Estimated by a model fitted to DFT

Within ML-estimated r2SCAN+rVV10, a film of Ce(111) on Ta₂B(101) (remark: this method has passed no lab check, and failed one on pairs that react) is found to have an ideal work of separation of 3.58 J/m2.
Within ML-estimated r2SCAN+rVV10, Ti₄O₅(001) grown on PbTe(100) (remark: this method failed a lab check: work of separation) is found to have an ideal work of separation of 0.83 J/m2.
LaCuO₃(11-20) grown on IrO₂(100) was studied in ML-estimated r2SCAN+rVV10, where its ideal work of separation equals 3.29 J/m2.
Rb₂Se(110) grown on InGaO₃(0001) was studied in ML-estimated r2SCAN+rVV10, where its ideal work of separation equals 0.8 J/m2.
DyH₂(111) grown on TiRe(100) was studied in ML-estimated r2SCAN+rVV10, where its ideal work of separation equals 2.93 J/m2.
a film of Be(0001) on B₂O₃(01−11) was studied in ML-estimated r2SCAN+rVV10 (remark: this method failed a lab check: a work of adhesion's change between two substrates), where its ideal work of separation equals 0.19 J/m2.
Within ML-estimated r2SCAN+rVV10, F-43m NbRuSb(100) on I-42d CuPN2(101) is found to have an ideal work of separation of 2.99 J/m2.
ScSb(100) grown on Al₄C₃(0001) was studied in ML-estimated r2SCAN+rVV10 (remark: this method failed a lab check: work of separation), where its ideal work of separation equals 0.7 J/m2.
Ag(100) grown on SrSe(100) was studied in ML-estimated r2SCAN+rVV10 (remark: this method failed a lab check: work of separation), where its ideal work of separation equals 0.74 J/m2.
Ag(100) grown on CoAl(111) was studied in ML-estimated r2SCAN+rVV10, where its ideal work of separation equals 2.65 J/m2.
Within ML-estimated r2SCAN+rVV10, Pt₂Si₃(0001) grown on LuTaO₄(010) (remark: this method failed a lab check: work of separation) is found to have an ideal work of separation of 1 J/m2.
P-1 CaGe2O5(010) on I4/mcm AgAuF4(101) was studied in ML-estimated r2SCAN+rVV10, where its ideal work of separation equals 1.06 J/m2.
Ni₂Si(101) grown on Cu₃Sn(021) was studied in ML-estimated r2SCAN+rVV10, where its ideal work of separation equals 2.81 J/m2.
Within ML-estimated r2SCAN+rVV10, BaSnO₃(100) grown on orthorhombic SrZrO₃(010) is found to have an ideal work of separation of 3.11 J/m2.
Within ML-estimated r2SCAN+rVV10, Nb₂Se(001) grown on TiRu(110) is found to have an ideal work of separation of 2.3 J/m2.
Within ML-estimated r2SCAN+rVV10, TaGe₂(10-11) grown on RbLaO₂(10-14) (remark: this method failed a lab check: work of separation) is found to have an ideal work of separation of 1.09 J/m2.
Pm-3n Mo3Ge(100) on Pm-3n Mo3Ga(100) was studied in ML-estimated r2SCAN+rVV10, where its ideal work of separation equals 5.3 J/m2.
Within ML-estimated r2SCAN+rVV10, Ta₂Se(001) grown on P(010) (remark: this method failed a lab check: work of separation) is found to have an ideal work of separation of 0.36 J/m2.
AgAlSe₂(103) grown on LiO(0001) was studied in ML-estimated r2SCAN+rVV10, where its ideal work of separation equals 0.51 J/m2.
Within ML-estimated r2SCAN+rVV10, Pnma SrNbO3(010) on Pm-3m ScPt3(100) is found to have an ideal work of separation of 3.16 J/m2.
Within ML-estimated r2SCAN+rVV10, TaAs₂(10-1) grown on Ni₃Si(100) is found to have an ideal work of separation of 3.3 J/m2.
Within ML-estimated r2SCAN+rVV10, CuPd(110) on Al-ended Nb2AlC(0001) (211 MAX structure) (remark: this method has passed no lab check, and failed one on pairs that react) is found to have an ideal work of separation of 4.25 J/m2.
Within ML-estimated r2SCAN+rVV10, V₃Si(110) grown on Nb₃S₄(10-10) is found to have an ideal work of separation of 3.28 J/m2.
Within ML-estimated r2SCAN+rVV10, Fdd2 Y3Ge5(001) on Fm-3m La(110) is found to have an ideal work of separation of 2.45 J/m2.
YGe₃(010) grown on CuAu₃(110) was studied in ML-estimated r2SCAN+rVV10, where its ideal work of separation equals 3.05 J/m2.
Fd-3m NdMg2(100) on P-3m1 MgCl2(0001) was studied in ML-estimated r2SCAN+rVV10 (remark: this method failed a lab check: work of separation), where its ideal work of separation equals 0.27 J/m2.
Within ML-estimated r2SCAN+rVV10, IrSi(010) grown on Y₆WO₁₂(11-20) (remark: this method failed a lab check: work of separation) is found to have an ideal work of separation of 1.43 J/m2.
Within ML-estimated r2SCAN+rVV10, Cu₂SnTe₃(010) grown on La₂Zr₂O₇(110) (remark: this method failed a lab check: work of separation) is found to have an ideal work of separation of 0.37 J/m2.
Within ML-estimated r2SCAN+rVV10, CaGeN₂(100) grown on tetragonal ZrO₂(100) is found to have an ideal work of separation of 2.1 J/m2.
a film of Ta(110) on WO₃(001) was studied in ML-estimated r2SCAN+rVV10 (remark: this method failed a lab check: a work of adhesion's change between two substrates), where its ideal work of separation equals 2.87 J/m2.
MgAu(100) grown on V₃S(110) was studied in ML-estimated r2SCAN+rVV10, where its ideal work of separation equals 2.45 J/m2.
Nb₄O₅(100) grown on HfMo₂(110) was studied in ML-estimated r2SCAN+rVV10, where its ideal work of separation equals 3.87 J/m2.